PrHf$_2$ in P-3m1, no. 164 by ML-r²SCAN+D4 → elastic shear modulus 35.9 GPa
AlGeO$_3$ in P-31m, no. 162 by ML-r2SCAN → hole effective mass m$_p$* 0.86 m0